Surrogate-model predictions

## CaSe (100) grown on HfO2 (010) (Pbca)
ML-estimated r²SCAN+rVV10 results
interface separation energy: 0.77 J/m²

## Sb (0001) grown on Mo3B2 (110)
ML-estimated r²SCAN+rVV10 results
interface separation energy: 2.52 J/m²

## Co2B (211) grown on AgScO2 (01-12)
ML-estimated r²SCAN+rVV10 results
remark: this method failed a lab check: work of separation
interface separation energy: 1.83 J/m²

## Mo2B (101) grown on Si3Ge (110) [diamond structure (100)]
ML-estimated r²SCAN+rVV10 results
remark: this method failed a lab check: work of separation
interface separation energy: 3.42 J/m²

## CoAl(110) on ZrO2(210) (polar orthorhombic hafnia structure)
ML-estimated r²SCAN+rVV10 results
remark: this method failed a lab check: a work of adhesion's change between two substrates
work of interfacial separation per unit area: 1.32 J/m²

## Pm-3m Ca3SnO(100) on P-3m1 BaMg2Bi2(10-11)
ML-estimated r²SCAN+rVV10 results
interface separation energy: 0.86 J/m²

## Ni (111) bonded to Fe2P-type Pd2Si (0001)
ML-estimated r²SCAN+rVV10 results
remark: this method has passed no lab check, and failed one on pairs that react
work of interfacial separation per unit area: 3.46 J/m²

## I-42d ZnGeAs2(101) on I-42m Cu2ZnGeSe4(101)
ML-estimated r²SCAN+rVV10 results
interface separation energy: 1.04 J/m²

## P63/mmc Co(10-10) on I4/mcm Mo5Si3(100)
ML-estimated r²SCAN+rVV10 results
interface separation energy: 4.22 J/m²

## Os (0001) bonded to Ga2O3 (0001) (corundum type)
ML-estimated r²SCAN+rVV10 results
remark: this method failed a lab check: a work of adhesion's change between two substrates
work of interfacial separation per unit area: 1.36 J/m²

## TaRu (110) grown on Hf2Si (101)
ML-estimated r²SCAN+rVV10 results
interface separation energy: 4.66 J/m²

## Ca4Bi2O (001) grown on YPO4 (110)
ML-estimated r²SCAN+rVV10 results
interface separation energy: 0.5 J/m²

## MoP (10-11) grown on LuVO4 (100)
ML-estimated r²SCAN+rVV10 results
remark: this method failed a lab check: work of separation
interface separation energy: 1.07 J/m²

## F-43m ZnTe(111)B on Fm-3m PbS(111)
ML-estimated r²SCAN+rVV10 results
interface separation energy: 0.64 J/m²

## PbTe (100) grown on In2Si2O7 (010)
ML-estimated r²SCAN+rVV10 results
interface separation energy: 0.92 J/m²

## Cmcm HfSi2(010) on Pm-3m TlCl(110)
ML-estimated r²SCAN+rVV10 results
remark: this method failed a lab check: work of separation
interface separation energy: 1.25 J/m²

## AgInSe2 (101) grown on CaTe (100)
ML-estimated r²SCAN+rVV10 results
interface separation energy: 0.38 J/m²

## tetragonal PbTiO3 (100) grown on LaAsTe (001)
ML-estimated r²SCAN+rVV10 results
interface separation energy: 1.47 J/m²

## Nb5Si3 (100) grown on InBi (001)
ML-estimated r²SCAN+rVV10 results
interface separation energy: 2.33 J/m²

## I-4 ZnIn2Se4(100) on I-42d ZnSnP2(110)
ML-estimated r²SCAN+rVV10 results
interface separation energy: 0.68 J/m²

## V2B3 (010) grown on Tm (0001)
ML-estimated r²SCAN+rVV10 results
interface separation energy: 3.64 J/m²

## P4/mcc TaTe4(100) on C2/m Pt3Si(11-1)
ML-estimated r²SCAN+rVV10 results
interface separation energy: 1.3 J/m²

## YSi (010) grown on ZrPtGe (001)
ML-estimated r²SCAN+rVV10 results
interface separation energy: 3.04 J/m²

## Hf3Te2 (001) grown on Pd3B (001)
ML-estimated r²SCAN+rVV10 results
interface separation energy: 1.04 J/m²